YAuP in P63/mmc by ML-r²SCAN -> reflectance at the dip 38.8 %
Ba2IrInS in P4/mmm by ML-r²SCAN -> reflectance at the dip 29.2 %